Estimates for ideal, clean interfaces

estimated r²SCAN+rVV10 predicts that Fm-3m ThN(100) on Imm2 Cu2SnTe3(121) has a work of interfacial separation of 1.61 J/m2.
estimated r²SCAN+rVV10 gives Fddd TiSi2(010) on I4/mcm W5Si3(110) a work of interfacial separation of 3.75 J/m2.
estimated r²SCAN+rVV10 gives body-centered tetragonal In(101) covered by cubic Laves phase ScNi$_{2}$(100) a work of interfacial separation of 2.66 J/m2.
estimated r²SCAN+rVV10 predicts that cubic Na$_{2}$Se(110) covered by perovskite LaLuO$_{3}$(100) has a work of interfacial separation of 0.83 J/m2.
estimated r²SCAN+rVV10 gives orthorhombic BaZnF$_{4}$(010) covered by monoclinic Al$_{2}$O$_{3}$(100) a work of interfacial separation of 0.74 J/m2.
estimated r²SCAN+rVV10 gives face-centered cubic Ag(111) covered by tetragonal TiAl(110) a work of interfacial separation of 2.39 J/m2.
estimated r²SCAN+rVV10 predicts that R-3m CuInO2(11-20) on P42/n Ag4SiO4(110) has a work of interfacial separation of 1.24 J/m2.
estimated r²SCAN+rVV10 predicts that cubic Mo$_{3}$Ga(110) covered by α-Th(100) has a work of interfacial separation of 3.82 J/m2.
estimated r²SCAN+rVV10 predicts that cubic BaNbO$_{3}$(100) covered by hexagonal LiPd(10-10) has a work of interfacial separation of 2.1 J/m2.
estimated r²SCAN+rVV10 predicts that P4/nmm HfSiS(001) on F-43m BeSe(100) (remark: this method failed a lab check: work of separation) has a work of interfacial separation of 0.96 J/m2.
estimated r²SCAN+rVV10 gives rhombohedral Ti$_{2}$O$_{3}$(01-12) covered by hexagonal Ti(10-11) a work of interfacial separation of 2.85 J/m2.
estimated r²SCAN+rVV10 predicts that tetragonal KAlF$_{4}$(001) covered by α-Ta(100) (remark: this method failed a lab check: work of separation) has a work of interfacial separation of 0.2 J/m2.
estimated r²SCAN+rVV10 predicts that CsCl-type SmRh(100) covered by α-MoGe$_{2}$(100) has a work of interfacial separation of 3.79 J/m2.
estimated r²SCAN+rVV10 predicts that tetragonal Bi$_{2}$O$_{2}$Se(103) covered by hexagonal LaCu$_{2}$(0001) (remark: this method failed a lab check: work of separation) has a work of interfacial separation of 2.68 J/m2.
estimated r²SCAN+rVV10 predicts that β′-TaRu(101) covered by hexagonal Tc(10-10) has a work of interfacial separation of 4.96 J/m2.
estimated r²SCAN+rVV10 predicts that monoclinic InNbO$_{4}$(010) covered by rhombohedral Al$_{2}$O$_{3}$(01-12) has a work of interfacial separation of 2.28 J/m2.
estimated r²SCAN+rVV10 gives Pnma Ru2Si(001) on R3m InSe(0001) (remark: this method failed a lab check: work of separation) a work of interfacial separation of 0.91 J/m2.
estimated r²SCAN+rVV10 predicts that orthorhombic RuGa$_{2}$(010) covered by trigonal GaPO$_{4}$(0001) has a work of interfacial separation of 2.29 J/m2.
estimated r²SCAN+rVV10 gives tetragonal AlGaAs$_{2}$(100) [zincblende (110)] covered by Chevrel-phase Mo$_{3}$Te$_{4}$(11-20) (remark: this method failed a lab check: work of separation) a work of interfacial separation of 0.6 J/m2.
estimated r²SCAN+rVV10 predicts that Pm-3m HfRu(110) on P6/mmm MgB2(10-11) has a work of interfacial separation of 3.75 J/m2.
estimated r²SCAN+rVV10 predicts that hexagonal Cd(0001) covered by cubic TbHg(100) has a work of interfacial separation of 1.88 J/m2.
estimated r²SCAN+rVV10 gives orthorhombic FeP$_{2}$(101) covered by tetragonal Ta$_{2}$B(001) (remark: this method failed a lab check: work of separation) a work of interfacial separation of 5.48 J/m2.
estimated r²SCAN+rVV10 gives monoclinic ScTaO$_{4}$(110) covered by orthorhombic TiGe$_{2}$(111) (remark: this method failed a lab check: work of separation) a work of interfacial separation of 0.57 J/m2.
estimated r²SCAN+rVV10 gives hexagonal LiO(0001) covered by cubic ScS(100) (remark: this method failed a lab check: work of separation) a work of interfacial separation of 0.84 J/m2.